Machine-learning estimates, not calculations

| Formula | Theory | Remark | Work of separation [J/m²] |
|---|---|---|---|
| Ru(0001) on ZrO2(110) (polar orthorhombic hafnia structure) | estimated r²SCAN+rVV10 | this method failed a lab check: a work of adhesion's change between two substrates | 2 |
| Pnma Cr3C(001) on Pnma ZrPtGe(001) | estimated r²SCAN+rVV10 | - | 4.6 |
| film of P-421c Pd4Se(100) on Pmc21 AlGaN2(100) [wurtzite (11-20)] | estimated r²SCAN+rVV10 | this method failed a lab check: work of separation | 2.6 |
| Ca(111) on Sb2O3(100) (valentinite structure) | estimated r²SCAN+rVV10 | this method failed a lab check: a work of adhesion's change between two substrates | 0.8 |
| film of P42/mnm TaO2(100) on Pnma ScAlO3(110) | estimated r²SCAN+rVV10 | this method failed a lab check: work of separation | 1.8 |
| NbO(110) with a Pb(111) overlayer | estimated r²SCAN+rVV10 | this method has passed no lab check, and failed one on pairs that react | 1.8 |
| film of I-42d CuPN2(101) on Pnma PbCl2(100) | estimated r²SCAN+rVV10 | - | 0.9 |
| Pm-3m LuMg(100) on P4/nmm BiOF(001) | estimated r²SCAN+rVV10 | this method failed a lab check: work of separation | 1.8 |
| Cmc21 Cs2S3(010) on I4/mmm Sr2TiO4(001) | estimated r²SCAN+rVV10 | - | 0.4 |
| film of R-3m KTbS2(10-14) on P-3m1 BaMg2As2(0001) | estimated r²SCAN+rVV10 | - | 0.8 |
| film of Pm-3m HoRh(100) on Pmmn Cu3Sn(001) | estimated r²SCAN+rVV10 | - | 3.2 |
| Fm-3m KI(110) on P42/mnm Bi2MgO6(110) | estimated r²SCAN+rVV10 | - | 0.8 |
| film of P-3m1 Ag2F(10-10) on I4/mcm CuAl2(110) | estimated r²SCAN+rVV10 | - | 2.5 |
| film of Pm-3n V3Ge(100) on P42/mnm MnF2(110) | estimated r²SCAN+rVV10 | this method failed a lab check: work of separation | 1.8 |
| film of Pnma Ni2Si(100) on Cmce Ga(001) | estimated r²SCAN+rVV10 | - | 2.7 |
| film of Pa-3 CuS2(110) on P63/mmc Nb2GaC(0001) | estimated r²SCAN+rVV10 | - | 4.7 |
| Fm-3m HoS(100) on P63mc AlN(10-10) | estimated r²SCAN+rVV10 | this method failed a lab check: work of separation | 1.4 |
| Pmmn Cu3Sn(100) on P21/m HfS3(001) | estimated r²SCAN+rVV10 | this method failed a lab check: work of separation | 0.5 |
| film of P63/mmc Re(0001) on Fddd TiSi2(111) | estimated r²SCAN+rVV10 | - | 4 |
| film of Fd-3m Ge(110) on R-3m NaInS2(10-14) | estimated r²SCAN+rVV10 | - | 0.6 |
| Cmcm ScGe2(010) on Cmcm Fe3Al2Si4(010) | estimated r²SCAN+rVV10 | - | 3 |
| C2/m NbAs2(20-1) on Cmcm AgCuS(100) | estimated r²SCAN+rVV10 | this method failed a lab check: work of separation | 1 |
| I4/mmm NbPd3(001) on Pm-3m ThRh3(100) | estimated r²SCAN+rVV10 | - | 5.2 |
| film of P4/mmm FePt(100) on Cmcm DyCl3(010) | estimated r²SCAN+rVV10 | this method failed a lab check: work of separation | 0.9 |
| film of I41/amd WB(112) on Fm-3m Ir2P(100) | estimated r²SCAN+rVV10 | - | 5.4 |
| film of P63/mmc Tm(10-11) on P-62m CaAgAs(10-10) | estimated r²SCAN+rVV10 | this method failed a lab check: work of separation | 2.5 |
| film of Pnnm CrB4(101) on P4/nmm NdOCl(001) | estimated r²SCAN+rVV10 | this method failed a lab check: work of separation | 0.6 |
| film of Pm-3m CuAu3(100) on Fm-3m Rh(100) | estimated r²SCAN+rVV10 | - | 3.7 |
| film of Pm-3m AuZn(111) on P63/mmc Ti2AlN(0001) | estimated r²SCAN+rVV10 | - | 3.8 |
| I4/mcm Nb5Si3(101) on Pmc21 InGaN2(010) [wurtzite (10-10)] | estimated r²SCAN+rVV10 | this method failed a lab check: work of separation | 3.1 |
| LiCl(001) with a Rh(001) overlayer | estimated r²SCAN+rVV10 | this method failed a lab check: a work of adhesion's change between two substrates | 0.6 |
| MoSi2(001) with an Os(0001) overlayer | estimated r²SCAN+rVV10 | this method has passed no lab check, and failed one on pairs that react | 4.7 |